Estimated by a model fitted to DFT

Crystal, Symmetry, Case, Theory, Result
α-Al2O3, R-3c, C_i-O_i complex, surrogate HSE06, binding energy of the complex formed via C_i(+4) + O_i(0) → C_i–O_i(+4) 0.82 eV
polar orthorhombic HfO2, -, O monovacancy as a nearest neighbour of Br substituting for O, ML-HSE06, binding energy (attraction positive) for Br_O(+3) + v_O(+2) → Br_O–v_O(+5) -0.11 eV
3C-SiC, F-43m, Bi_C substitutional defect with one B atom in place of a host C atom as its nearest neighbour, ML-predicted HSE06, neutral-state association energy 2.21 eV